ML-r²SCAN+rVV10 gives amorphous Ti40Y34Si21Ni5 oxide (remark: a learned potential made the glass) a dens. of 4.16 g/cm3. ML-r²SCAN+rVV10 predicts that glassy SiO2–Al2O3 (98 mol% SiO2, 2 mol% Al2O3) (remark: a learned potential made the glass) has a dens. of 2.22 g/cm3. ML-r²SCAN+rVV10 predicts that glassy SiO2–B2O3–Al2O3–GeO2 (47.3 mol% SiO2, 19.6 mol% B2O3, 15.5 mol% Al2O3, 17.6 mol% GeO2) (remark: a learned potential made the glass) has a dens. of 2.46 g/cm3. ML-r²SCAN+rVV10 predicts that amorphous Ge43Te24S19Se14 (remark: a learned potential made the glass) has a dens. of 4.60 g/cm3. ML-r²SCAN+rVV10 gives glassy SiO2–ZrO2–Y2O3 (76.3 mol% SiO2, 16.1 mol% ZrO2, 7.5 mol% Y2O3) (remark: a learned potential made the glass) a dens. of 3.10 g/cm3. ML-r²SCAN+rVV10 gives glassy ZrO2–La2O3–Nb2O5 (85.1 mol% ZrO2, 9.2 mol% La2O3, 5.7 mol% Nb2O5) (remark: a learned potential made the glass) a dens. of 5.59 g/cm3. ML-r2SCAN gives melt-quenched amorphous Zr42Al32La17Mg9 (at.%) (remark: a learned potential made the glass) a dens. of 5.14 g/cm3. ML-r²SCAN+rVV10 gives amorphous Te69Pd31 oxide (remark: a learned potential made the glass) a dens. of 5.64 g/cm3. ML-r²SCAN+rVV10 gives glassy B2O3–Al2O3–La2O3 (41 mol% B2O3, 32 mol% Al2O3, 27 mol% La2O3) (remark: a learned potential made the glass) a dens. of 3.94 g/cm3. ML-r²SCAN+rVV10 predicts that glassy Al2O3–ZnO–SiO2–B2O3 (31 mol% Al2O3, 38 mol% ZnO, 21.1 mol% SiO2, 9.9 mol% B2O3) (remark: a learned potential made the glass) has a dens. of 3.37 g/cm3. ML-r²SCAN+rVV10 predicts that amorphous Si56Ge29B15 oxide (remark: a learned potential made the glass) has a dens. of 2.61 g/cm3. ML-r²SCAN+rVV10 gives glassy ZnO–SiO2–In2O3 (70.6 mol% ZnO, 22.5 mol% SiO2, 7 mol% In2O3) (remark: a learned potential made the glass) a dens. of 4.98 g/cm3. ML-r2SCAN predicts that melt-quenched amorphous Co53Mo23Ta8B16 (at.%) (remark: a learned potential made the glass) has a dens. of 10.01 g/cm3. ML-r2SCAN predicts that amorphous Mo63Cr30B7 (remark: a learned potential made the glass) has a dens. of 8.92 g/cm3. ML-r²SCAN+rVV10 predicts that amorphous P7Si5Ga88 (remark: a learned potential made the glass) has a dens. of 5.50 g/cm3. ML-r²SCAN+rVV10 predicts that glassy Ga12Ge34Si5Se49 (at.%) (remark: a learned potential made the glass) has a dens. of 4.68 g/cm3. ML-r²SCAN+rVV10 gives amorphous Sn62Al20In18 oxide (remark: a learned potential made the glass) a dens. of 6.15 g/cm3. ML-r²SCAN+rVV10 gives glassy Si0.56Nb0.37B0.07O1.1N0.7 (remark: a learned potential made the glass) a dens. of 3.61 g/cm3. ML-r²SCAN+rVV10 predicts that glassy Ge17Sb10Se73 (at.%) (remark: a learned potential made the glass) has a dens. of 4.43 g/cm3. ML-r2SCAN predicts that glassy Mo45Cu28N27 (at.%) (remark: a learned potential made the glass) has a dens. of 8.58 g/cm3. ML-r2SCAN predicts that amorphous W62N11P10Ni17 (remark: a learned potential made the glass) has a dens. of 15.51 g/cm3. ML-r²SCAN+rVV10 gives glassy In2O3–SiO2–HfO2 (57.5 mol% In2O3, 25.2 mol% SiO2, 17.3 mol% HfO2) (remark: a learned potential made the glass) a dens. of 6.51 g/cm3. ML-r²SCAN+rVV10 gives glassy Ge11Sb56Se33 (at.%) (remark: a learned potential made the glass) a dens. of 5.59 g/cm3. ML-r2SCAN gives melt-quenched amorphous Mo60Ta9B31 (at.%) (remark: a learned potential made the glass) a dens. of 9.81 g/cm3. ML-r²SCAN+rVV10 predicts that amorphous Ta52Ge25Ti17Nb6 oxide (remark: a learned potential made the glass) has a dens. of 5.95 g/cm3. ML-r²SCAN+rVV10 predicts that glassy BaO–Y2O3–Al2O3 (86.4 mol% BaO, 8.5 mol% Y2O3, 5.1 mol% Al2O3) (remark: a learned potential made the glass) has a dens. of 5.31 g/cm3. ML-r2SCAN gives melt-quenched amorphous Ti50La24P26 (at.%) (remark: a learned potential made the glass) a dens. of 5.22 g/cm3. ML-r²SCAN+rVV10 gives glassy SiO2–TiO2–La2O3–ZrO2 (63.4 mol% SiO2, 20.4 mol% TiO2, 7.5 mol% La2O3, 8.6 mol% ZrO2) (remark: a learned potential made the glass) a dens. of 3.41 g/cm3. ML-r²SCAN+rVV10 predicts that amorphous Si77Hf23 oxide (remark: a learned potential made the glass) has a dens. of 3.58 g/cm3. ML-r²SCAN+rVV10 predicts that glassy TiO2–Ta2O5–B2O3–BaO (61.7 mol% TiO2, 27.5 mol% Ta2O5, 6.7 mol% B2O3, 4 mol% BaO) (remark: a learned potential made the glass) has a dens. of 5.66 g/cm3. ML-r2SCAN predicts that melt-quenched amorphous Co82Nb7Mo6Zr5 (at.%) (remark: a learned potential made the glass) has a dens. of 8.88 g/cm3. ML-r²SCAN+rVV10 gives amorphous Si82Al11Cu7 oxide (remark: a learned potential made the glass) a dens. of 2.38 g/cm3.